Machine-learning estimates, not calculations

Crystal & Theory & Remark & Result \\
\hline
BaZrO$_3$ (100) [Pm-3m] with a LuS (100) [Fm-3m] overlayer & ML-predicted r²SCAN+rVV10 & this method failed a lab check: work of separation & work of separation (WoS) 1 J m-2 \\
La$_2$O$_3$ (01-11) [P-3m1] with a FeRh (100) [Pm-3m] overlayer & ML-predicted r²SCAN+rVV10 & this method failed a lab check: work of separation & work of separation (WoS) 1.8 J m-2 \\
LaPd$_3$ (110) [Pm-3m] with a Ta$_3$Al$_2$C (110) [P4$_1$32] overlayer & ML-predicted r²SCAN+rVV10 & - & work of separation (WoS) 4.4 J m-2 \\
ScF$_3$ (110) [Pm-3m] with a Mo (100) [Im-3m] overlayer & ML-predicted r²SCAN+rVV10 & this method failed a lab check: work of separation & work of separation (WoS) 1 J m-2 \\
ScPtSb (110) [F-43m] with a RbLaO$_2$ (10-14) [R-3m] overlayer & ML-predicted r²SCAN+rVV10 & - & work of separation (WoS) 0.8 J m-2 \\
V$_3$Sb (111) [Pm-3n] with a Cr (111) [Im-3m] overlayer & ML-predicted r²SCAN+rVV10 & - & work of separation (WoS) 4.8 J m-2 \\
rutile-type TiO$_2$ (100) covered by Ru (0001) & ML-predicted r²SCAN+rVV10 & this method failed a lab check: a work of adhesion's change between two substrates & interfacial cleavage energy 1.3 J m-2 \\
TaRuSb (110) [F-43m] with a NbO (100) [Pm-3m] overlayer & ML-predicted r²SCAN+rVV10 & this method failed a lab check: work of separation & work of separation (WoS) 3.3 J m-2 \\
P6/mmm ScB2(0001) on Pm-3m PrMg(100) & ML-predicted r²SCAN+rVV10 & - & work of separation (WoS) 4 J m-2 \\
Al$_2$Ge$_2$O$_7$ (110) [C2/c] with a FePt (101) [P4/mmm] overlayer & ML-predicted r²SCAN+rVV10 & this method failed a lab check: work of separation & work of separation (WoS) 0.9 J m-2 \\
CaWO$_4$ (001) [I4$_1$/a] with a Bi$_2$Te$_2$Se (0001) [R-3m] overlayer & ML-predicted r²SCAN+rVV10 & - & work of separation (WoS) 0.3 J m-2 \\
I41/amd YSi2(001) on I-4 ZnAl2Te4(100) & ML-predicted r²SCAN+rVV10 & this method failed a lab check: work of separation & work of separation (WoS) 0.3 J m-2 \\